# Approximate values from a learned model (not first-principles results)

crystal & space group & theory & elastic constant C$_{12}$ [GPa] \\
\hline
Tl$_2$CdBi$_2$O$_7$ & C2/c & ML-r2SCAN & 57 \\
La(SH)S & P2$_1$/m & ML-r2SCAN+rVV10 & 26 \\